These calculated values have been blurred a little, so none is exact

At the approximate HSE06 level, the interstitial Ru atom carrying total charge +1 in SnO (tetragonal, unpaired electrons: 1) (remark: The search reached its limit of time before it had tried every likely hop, so a lower path is likelier than usual) shows a migration barrier (within the (0 0 1) plane) of 0.98 eV.
According to approximate r2SCAN, As_i in charge state +5 in HfO2 (polar orthorhombic) has a rate-limiting migration barrier (along [0 0 1]) of 2.31 eV.